The numbers that follow are not calculations or measurements: all are machine-learned estimates of what the specified method would give. Some random noise has been added.

The ML-predicted r2SCAN prediction for the segregation energy (best interface site versus semiconductor bulk, negative values favour pile-up) of Hf at an interstitial site placed at the TiOs-on-Si(111) interface (remark: an idealized interface) is about -3.35 eV.
For Fe substituting for Y and a single W interstitial on neighbouring sites in bixbyite Y2O3, the complex binding energy (sum of the two neutral formation energies minus that of the neutral pair) expected from ML-predicted HSE06 is about 3.85 eV.
The ML-predicted r2SCAN+rVV10 number for the film-substrate work of separation (including relaxation, with the impurity remaining on the surface where it is more stable) of Pt(001) deposited over P at 0.22 monolayer coverage on rock salt-type KCl(110) (remark: this method failed a lab check: a work of adhesion's change between two substrates) is 0.64 J/m2.
What does ML-predicted r2SCAN+rVV10 give for the interfacial work of separation of bixbyite-type Sc2O3(110) covered first with 2.9 atoms of B per square nanometre and then with Sb(0001) (remark: this method failed a lab check: a work of adhesion's change between two substrates)? about 0.63 J/m².
Turning to LaSi (FeB type) on SiGe(001) with an interstitial Zn atom at the interface (remark: an idealized interface), the ML-predicted r2SCAN minimum segregation energy (interface minus semiconductor interior, at the most favourable site) amounts to -1.4 eV.
Modelling a single O interstitial and the H_N substitutional defect in adjacent positions in the Si3N4 lattice with ML-predicted HSE06, one finds that the pair binding energy (neutral charge states, negative if unbound) is about 4.7 eV.
When the Ga vacancy adjacent to substitutional Re on the Ga site in GaN (P63mc) is treated with ML-predicted HSE06, the binding energy (neutral pair relative to its separate neutral parts, positive if bound) is about 2.06 eV.
In ML-predicted r2SCAN, the segregation energy (minimum dopant energy over interface sites minus its energy within the semiconductor) associated with substitutional Te on the Ge site where NbGe2 meets Ge(110) (remark: an idealized interface) is -2.83 eV.
Our ML-predicted HSE06 estimate of the interstitial detachment energy (cost of moving the added interstitial far from the cluster, all species neutral) for interstitial Mo bound to a monovacancy with four S substituted in its first shell in silicon is about 0.5 eV.
Note that the ML-predicted r2SCAN segregation energy (final minus initial energy as the dopant leaves the semiconductor interior for the best interface site) for interstitial Zr located at the Si(110)/ZrGa boundary (remark: an idealized interface) is -2.06 eV.
Result for RuO2(101) (rutile structure) covered first with 3.1e14 Cl atoms per square centimetre and then with Ag(111) (remark: this method has passed no lab check, and failed one on pairs that react), ML-predicted r2SCAN+rVV10 level, relaxed film-substrate work of separation: 0.8 J/m².
Our ML-predicted r2SCAN estimate of the segregation energy (energy change on moving the dopant from inside the semiconductor to its most stable interface site) for one Se atom in place of a host Si atom placed at the LaGe-on-Si(110) interface (remark: an idealized interface) is -2.7 eV.
Estimated pair binding energy for the Re_Mo substitutional defect directly beside Zr at an interstitial site in MoS2 (P63/mmc) (remark: all defects neutral) (ML-predicted HSE06): 1.1 eV.
Our ML-predicted HSE06 estimate of the binding energy (energy released when two neutral defects form a neutral pair) for Nb occupying one Si site and interstitial Li in adjacent positions in the SiGe, ordered as zinc blende (the real alloy is random) lattice is 1.0 eV.
The interfacial work of separation (both surfaces relaxed, impurity retained by the one that binds it more strongly) for Ru(0001) on B-ended HfB2(0001) (aluminium diboride structure) with B at an areal density of 13.5 nm^-2 trapped beneath the film (remark: this method has passed no lab check, and failed one on pairs that react), according to ML-predicted r2SCAN+rVV10, is 4.25 J/m2.
Checked the ML-predicted r2SCAN+rVV10 relaxed separation energy per unit area for the Cr(110)-on-TiN(110) (rock salt structure) interface carrying S at 9.2 atoms per nm² (remark: this method has passed no lab check, and failed one on pairs that react) and got 1.57 J/m2.
